Surrogate-model predictions

## GaAs, Be_{i}–Fe_{Ga} center
ML-predicted hybrid DFT (HSE06) results
binding energy (positive if they attract) (between neutral defects): 1.39 eV